Estimates, from a fitted model

For each compound: ML-estimated transverse velocity [mm/μs]; ML-estimated bulk modulus B [GPa]; ML-estimated Hill shear modulus [GPa]
rhombohedral DyV₆Se₈ (dysprosium vanadium selenide) (R3̄): 2.65 84 43.8
TiCdPt2As2: 1.94 134 38.8
intermetallic Ta₀.₉₈Re₀.₀₂: 2.10 201 72
BaCaCdAs₂ (barium calcium cadmium arsenide): 2.37 44.6 28.6
Ge0.96Cr0.04Se: 1.88 34.3 18.5
hexagonal intermetallic ZrMoW (P6₃/mmc): 2.59 215 78
EuV₄IrO₁₃ (europium vanadium iridium oxide): 2.65 75 33.3
K₈Zn₄.₅Cu₁₃.₅Sb₂₈ (potassium zinc copper antimonide): 1.83 41.0 18.0
K₈Zn₁₇.₈₃Cu₀.₁₇Sb₂₈ (potassium zinc copper antimonide): 1.95 37.2 19.5
Ti3GeSi2: 4.32 142 95
Eu₂MgSb₂ (europium magnesium antimonide): 2.08 40.4 26.8
Tb1.78Ho0.08AgS4: 2.24 73 27.6
Fd-3m Fe2PO4: 3.30 115 45.9